Surrogate-model predictions

We ran ML-estimated DFT-HSE06 on a pair made of Ga on the O site and Co at an interstitial site in corundum (Al2O3) (remark: shallow levels aren't counted) and found that its ε(+5/+4) − Ev is 1.95 eV.
When a pair made of Li on the Ga site and Re on the Ga site in GaN is calculated with ML-estimated DFT-HSE06 (remark: shallow levels aren't counted), the ε(0/-1) − Ev is 2.51 eV.
When O on N's site next to Ti on B's site in h-BN in P63/mmc is calculated with estimated DFT-HSE06 (remark: shallow levels aren't counted), the ε(0/-1) − Ev is 5.33 eV.
We ran estimated DFT-HSE06 on a pair made of N on the O site and C at an interstitial site in monoclinic ZrO2 (remark: shallow levels aren't counted) and found that its ε(+1/0) − Ev is 3.39 eV.
When a pair made of Mn at an interstitial site and vanadium at an interstitial site in 4H-SiC in P63mc is calculated with ML-DFT-HSE06 (remark: shallow levels aren't counted), the ε(+1/0) − Ev is 2.17 eV.